Estimates, from a fitted model

ML-estimated melting point [kelvins]
N3TaTi, 2106
Ge2Na, 802
CdCu2WS5, 1130
Cl3DyI3Sc, 1001
K6PrSmCl12, 943
EuMgSiS4, 1408
NbSe5, 828
Bi2SSeV3, 1269
I6Rb2Zr, 939
AsCoRh2, 1427
FePd2, 1575
Ag2CdSe4Sn, 1084
C4H6Te4Cs, 550
Tl2ReBr6, 754
HfS4, 1157
GaTi, 1736
Cl4Sn, 290
CeIn, 1500
HgI14Nd2Rb6, 790
Ru2S3, 1557
O6SmSr2Ta, 2703
B5Ni4, 1562
VAl, 1846
MnPbS, 1100